Values estimated by a neural network for real and hypothetical materials.

Cs3IO5 (space group #63), Sr on the Cs site (SrCs) / ML-HSE06 (remark: further charges may be stable) / acceptor ionization energy (−1/0) 3.13 eV
InPS4 (space group #82), Y on the S site (YS) / ML-HSE06 (remark: further charges may be stable) / acceptor ionization energy (−1/0) 2.29 eV
MgB4Se7 (space group #31), F on the Se site (FSe) / ML-HSE06 (remark: further charges may be stable) / acceptor ionization energy (−1/0) 2.18 eV
Hf2ON2 (space group #139), Al on the Hf site (AlHf) / ML-DD-RSH-CAM (remark: further charges may be stable) / acceptor ionization energy (−1/0) 0.84 eV